Q: What does ML-DFT-r2SCAN give for LuTa3Al4O15 (P-1) (remark: without LO-TO splitting)?
A: The highest phonon wavenumber at q = 0 (without LO–TO splitting) is 901 1/cm.

Task: estimate the ML-DFT-r2SCAN result for Ba2HfO4 (I4/mmm) (remark: without LO-TO splitting).
Answer: highest phonon wavenumber at q = 0 (without LO–TO splitting) 564 1/cm